Properties predicted by machine learning for possibly hypothetical materials (not calculations):

[ML-r²SCAN] Ba1 O2 Sr1(1 2 0) [Pnma], from the bulk band edges: ionization potential = 3.3 eV
[ML-r2SCAN+rVV10] Cl5 Cs3 Mn1(1 0 1) [I4/mcm], from the bulk band edges: ionization potential = 6.4 eV
[ML-HSE] Ba3 O7 Sn2(0 1 0) [Cmmm], from the bulk band edges: ionization potential = 4.6 eV
[ML-HSE] At2 Cd1(10-17) [R-3m], from the bulk band edges: ionization potential = 6.3 eV
[ML-r²SCAN] CrDyO2 [P63/mmc], (10-11) surface, from the bulk band edges (remark: 4f levels left out): ionization potential = 3.2 eV
[ML-HSE] LaZn3P3 [P63/m], (11-20) surface, from the bulk band edges: ionization potential = 4.6 eV
[ML-HSE] BaTi4(VO4)6 [R-3], (0001) surface, from the bulk band edges: ionization potential = 8.6 eV
[ML-HSE] C6 Mg1 N6 O6 Ra2(01-12) [R-3], from the bulk band edges: ionization potential = 7.2 eV
[ML-r²SCAN] K3 Li1 O4 Ti1(1 0 0) [P2₁/c], from the bulk band edges: ionization potential = 3.9 eV
[ML-r2SCAN+rVV10] As2 Mn1 Na4 S8(0 0 1) [P-1], from the bulk band edges: ionization potential = 5.0 eV
[ML-r2SCAN+rVV10] ZnInCl3 [Cmc21], (131) surface, from the bulk band edges: ionization potential = 6.4 eV
[ML-HSE] CuGaO₂ (copper(I) gallium oxide) [R-3m], (01-12)-oriented surface, from the bulk band edges: ionization potential = 5.7 eV